Surrogate-model predictions

With ML-predicted r2SCAN+rVV10, we obtain for CdCl2(0001) (R-3m) covered by BiOI(001) (P4/nmm) a work of separation W_sep of 0.16 J m⁻².
Calculations on AlB2(0001) (P6/mmm) covered by AlTi4N3(0001) (P63/mmc) with ML-predicted r2SCAN+rVV10 yield a work of separation W_sep of 7.01 J m⁻².
With ML-predicted r2SCAN+rVV10, we obtain for P63/mmc Re(0001) on R-3m Bi4Se3(0001) a work of separation W_sep of 2.13 J m⁻².
With ML-predicted r2SCAN+rVV10, we obtain for LaRh(010) (Cmcm) covered by Zr2Ni(211) (I4/mcm) a work of separation W_sep of 2.4 J m⁻².
Calculations on WS2(0001) (P63/mmc) covered by LaGaO3(110) (Pnma) with ML-predicted r2SCAN+rVV10 yield a work of separation W_sep of 0.35 J m⁻².
Calculations on PtCoO2(0001) (R-3m) covered by Ag(110) (Fm-3m) with ML-predicted r2SCAN+rVV10 yield a work of separation W_sep of 3.39 J m⁻².
Calculations on CuInS2(103) (I-42d) covered by TiAl3(112) (I4/mmm) with ML-predicted r2SCAN+rVV10 (remark: this method failed a lab check: work of separation) yield a work of separation W_sep of 1.72 J m⁻².
Calculations on SnF3(110) (Fm-3m) covered by Au(110) (Fm-3m) with ML-predicted r2SCAN+rVV10 (remark: this method failed a lab check: work of separation) yield a work of separation W_sep of 0.46 J m⁻².
With ML-predicted r2SCAN+rVV10, we obtain for Rb2P3(111) (Fmmm) covered by Ni3Se2(10-11) (R32) (remark: this method failed a lab check: work of separation) a work of separation W_sep of 0.58 J m⁻².
Calculations on Sr(0001) (P63/mmc) covered by CuAu3(111) (Pm-3m) with ML-predicted r2SCAN+rVV10 yield a work of separation W_sep of 2.31 J m⁻².
With ML-predicted r2SCAN+rVV10, we obtain for R-3m LiRhO2(10-14) on I-42d AgAlTe2(101) a work of separation W_sep of 1 J m⁻².
Calculations on AgAlTe2(101) (I-42d) covered by Ca2PI(0001) (R-3m) with ML-predicted r2SCAN+rVV10 yield a work of separation W_sep of 0.22 J m⁻².